* orthorhombic barium titanate (100)/praseodymium oxybromide (001) interface: ML-r2SCAN+rVV10 with HSE06 band edges (remark: 4f levels left out) E_v(film) - E_v(substrate) 1.35 eV
* Cm ScAl3N4(010) [wurtzite (11-20)] on P42/nmc ZrO2(001): ML-r2SCAN+rVV10 with HSE06 band edges E_v(film) - E_v(substrate) 1.54 eV
* C2/c SrAl4O7(001) on P4/nmm BiOF(001): ML-r2SCAN+rVV10 with HSE06 band edges E_v(film) - E_v(substrate) 0.39 eV
* bismuth indate (010)/lanthanum hafnate (110) interface: ML-r2SCAN+rVV10 with HSE06 band edges E_v(film) - E_v(substrate) 0.50 eV
* strontium yttrium oxide (001)/copper gallium sulfide (101) interface: ML-r2SCAN+rVV10 with HSE06 band edges E_v(film) - E_v(substrate) -1.90 eV
* P42/mnm MgF2(110) on P4mm BaTiO3(110), fit 2: ML-r2SCAN+rVV10 with HSE06 band edges E_v(film) - E_v(substrate) -3.17 eV
* gadolinium oxide (110)/InGaAs2(100) [zincblende (110)] interface: ML-r2SCAN+rVV10 with HSE06 band edges (remark: 4f levels left out) E_v(film) - E_v(substrate) -2.52 eV
* potassium iodide (100)/Ca4As2O(001) interface: ML-r2SCAN+rVV10 with HSE06 band edges E_v(film) - E_v(substrate) -2.33 eV
* calcium telluride (100)/RbYS2(10-14) interface, fit 2: ML-r2SCAN+rVV10 with HSE06 band edges E_v(film) - E_v(substrate) 1.31 eV
* GST(0001)/lithium selenide (110) interface: ML-r2SCAN+rVV10 with HSE06 band edges E_v(film) - E_v(substrate) 1.07 eV
* lanthanum disilicate (011)/YNiBi(110) interface: ML-r2SCAN+rVV10 with HSE06 band edges E_v(film) - E_v(substrate) -4.49 eV
* copper zinc silicon sulfide (010)/tetraindium tritelluride (010) interface: ML-r2SCAN+rVV10 with HSE06 band edges E_v(film) - E_v(substrate) -1.15 eV